Machine-learning estimates for known or invented materials (not first-principles results):

Task: estimate the ML-r2SCAN+rVV10 with HSE06 band edges result for orthorhombic CoB(001)/monoclinic HfZrO4(102) [ferroelectric hafnia (210)] (remark: this method failed a lab check).
Answer: n-SBH 2.05 eV

Task: estimate the ML-r2SCAN result for Ba2Ca3Sr (space group Cmmm).
Answer: plasma frequency 1.99 eV